Surrogate-model predictions

estimated hybrid DFT (HSE06) run on HfO2 (Pca2_1), pair made of Hf on the O site and the Na interstitial finished: pair binding energy (> 0 is attractive) for neutral pair from neutral constituents = 1.45 eV
estimated DFT (r2SCAN) run on SiC (P63mc), N migration by the vacancy mechanism, 4H, on Si's site, paired with a vacancy of Si, charge -1 finished: migration barrier = 6.26 eV